Crystal & Functional & Remark & Result \\
\hline
non-crystalline GeO$_x$N$_y$ (N/(N+O) = 0.36) & ML-HSE06 hybrid DFT & a learned potential made the glass & predicted E$_{gap}$ (incl. tail states) 3.3 eV \\
non-crystalline Ga$_{18}$Si$_{23}$Te$_{59}$ & ML-r2SCAN+D3 & a learned potential made the glass & predicted gap without tail states 1.3 eV \\
non-crystalline Sc$_{0.55}$Si$_{0.45}$O$_{1.725}$ & ML-r2SCAN meta-GGA & a learned potential made the glass & predicted E$_{gap}$ (incl. tail states) 4.3 eV \\
amorphous Si56Sr37Y7 oxynitride with 20% N & ML-r2SCAN meta-GGA & a learned potential made the glass & predicted E$_{gap}$ (incl. tail states) 3.4 eV \\
non-crystalline Mg$_{0.37}$La$_{0.37}$Si$_{0.26}$O$_{1.445}$ & ML-r2SCAN meta-GGA & a learned potential made the glass & predicted E$_{gap}$ (incl. tail states) 4.2 eV \\
non-crystalline Sb$_{21}$Se$_{65}$Te$_{14}$ & ML-r2SCAN+D3 & a learned potential made the glass & predicted gap without tail states 1.0 eV \\
amorphous Sb32As50Te18 & ML-HSE06 hybrid DFT & a learned potential made the glass & predicted gap without tail states 1.3 eV \\
amorphous As40Te42Se18 & ML-r2SCAN+D3 & a learned potential made the glass & predicted gap without tail states 1.1 eV \\
non-crystalline Si$_{0.9}$Ti$_{0.1}$O$_x$N$_y$ (N/(N+O) = 0.23) & ML-r2SCAN meta-GGA & a learned potential made the glass & predicted E$_{gap}$ (incl. tail states) 2.2 eV \\
amorphous Ge20Ga5S4Te64Se7 & ML-r2SCAN+D3 & a learned potential made the glass & predicted gap without tail states 1.0 eV \\
amorphous Ge54Al38Ti8 oxide & ML-r2SCAN meta-GGA & a learned potential made the glass & predicted E$_{gap}$ (incl. tail states) 3.5 eV \\
non-crystalline As$_{39}$Se$_{18}$Te$_{43}$ & ML-r2SCAN+D3 & a learned potential made the glass & predicted gap without tail states 1.1 eV \\
non-crystalline As$_{42}$Se$_{12}$Si$_9$Te$_{37}$ & ML-r2SCAN+D3 & a learned potential made the glass & predicted gap without tail states 1.2 eV \\
amorphous Sb69Y31 oxynitride with 9% N & ML-HSE06 hybrid DFT & a learned potential made the glass & predicted E$_{gap}$ (incl. tail states) 3.3 eV \\
amorphous Ge14Sb4Se82 & ML-HSE06 hybrid DFT & a learned potential made the glass & predicted gap without tail states 2.2 eV \\
amorphous Y48Sb38Sr14 oxynitride with 34% N & ML-r2SCAN meta-GGA & a learned potential made the glass & predicted E$_{gap}$ (incl. tail states) 2.5 eV \\
non-crystalline TeO$_x$N$_y$ (N/(N+O) = 0.35) & ML-r2SCAN meta-GGA & a learned potential made the glass & predicted E$_{gap}$ (incl. tail states) 1.8 eV \\
non-crystalline Ge$_{0.98}$Mg$_{0.02}$O$_{1.98}$ & ML-HSE06 hybrid DFT & a learned potential made the glass & predicted E$_{gap}$ (incl. tail states) 4.8 eV \\
non-crystalline Mg$_{0.57}$Sr$_{0.34}$Sc$_{0.09}$O$_{1.045}$ & ML-HSE06 hybrid DFT & a learned potential made the glass & predicted E$_{gap}$ (incl. tail states) 4.3 eV \\
non-crystalline As$_{24}$Ge$_{23}$S$_{32}$Se$_{21}$ & ML-r2SCAN+D3 & a learned potential made the glass & predicted gap without tail states 1.8 eV \\
amorphous Mg63Sr19Si18 oxide & ML-HSE06 hybrid DFT & a learned potential made the glass & predicted E$_{gap}$ (incl. tail states) 4.7 eV \\
amorphous Si10As3Te52Se35 & ML-HSE06 hybrid DFT & a learned potential made the glass & predicted gap without tail states 1.6 eV \\
non-crystalline Y$_{0.58}$Si$_{0.23}$Ta$_{0.19}$O$_{1.805}$ & ML-HSE06 hybrid DFT & a learned potential made the glass & predicted E$_{gap}$ (incl. tail states) 5.2 eV \\
amorphous V91La9 oxide & ML-HSE06 hybrid DFT & a learned potential made the glass & predicted E$_{gap}$ (incl. tail states) 3.7 eV \\
non-crystalline Ge$_{56}$S$_{29}$Sb$_{15}$ & ML-HSE06 hybrid DFT & a learned potential made the glass & predicted gap without tail states 1.5 eV \\
non-crystalline As$_{17}$Ga$_{23}$Sb$_{29}$Si$_{17}$Te$_{14}$ & ML-HSE06 hybrid DFT & a learned potential made the glass & predicted gap without tail states 1.5 eV \\
amorphous Si56Sr27Mg17 oxynitride with 36% N & ML-HSE06 hybrid DFT & a learned potential made the glass & predicted E$_{gap}$ (incl. tail states) 4.1 eV \\
non-crystalline Te$_{0.61}$Mg$_{0.27}$La$_{0.12}$O$_x$N$_y$ (N/(N+O) = 0.31) & ML-HSE06 hybrid DFT & a learned potential made the glass & predicted E$_{gap}$ (incl. tail states) 3.0 eV \\
non-crystalline Ge$_5$S$_9$Sb$_8$Te$_{78}$ & ML-HSE06 hybrid DFT & a learned potential made the glass & predicted gap without tail states 1.2 eV \\
amorphous Si86Y14 oxynitride with 12% N & ML-HSE06 hybrid DFT & a learned potential made the glass & predicted E$_{gap}$ (incl. tail states) 5.0 eV \\
amorphous Sb21Ga12S46Se21 & ML-HSE06 hybrid DFT & a learned potential made the glass & predicted gap without tail states 1.9 eV \\
amorphous S59Mg35Ta6 oxide & ML-HSE06 hybrid DFT & a learned potential made the glass & predicted E$_{gap}$ (incl. tail states) 5.3 eV \\